Surrogate-model predictions for possibly hypothetical materials:

We ran ML-r2SCAN on the (010) face of Ga12Ni2W (Pnna, No. 52) and found that its specific surface energy is 0.98 J/m^2.
We ran ML-HSE06 on SrCaGe4Br12 (P6_3/m, No. 176) and found that its estimated band gap is 3.63 eV.